These calculated values have been blurred a little, so none is exact

GeO2 [P42/mnm], Al migration by the vacancy mechanism, rutile, on Ge's site, paired with a vacancy of Ge, charge -5 / approximate r2SCAN (remark: The guest and the vacancy have formal charges of one sign, so they may repel, and be kept together only by the definition) / migration barrier height along [1 -1 0]: 2.6 eV
AlN [P63mc], Ta migration by the interstitial mechanism, wurtzite, charge +2, unpaired electrons: 1 / approximate r2SCAN / energy barrier for migration within the (0 0 1) plane: 1.63 eV